Predictions of a model fitted to DFT for possibly hypothetical materials (not first-principles results)

When Ba2SrMn4V2O14 in #194 is calculated with ML-DFT-r2SCAN, the predicted band gap is 1.03 eV.
When C14H10ClI3O4 in #2 is calculated with ML-r2SCAN+rVV10, the predicted band gap is 2.72 eV.